Machine-learning estimates, not calculations

{"formula": "Ca(111)/NbN(110) (rock salt structure) interface", "xc": "ML-r2SCAN+rVV10", "remark": "this method has passed no lab check, and failed one on pairs that react", "interfacial cleavage energy [J m-2]": 2.9}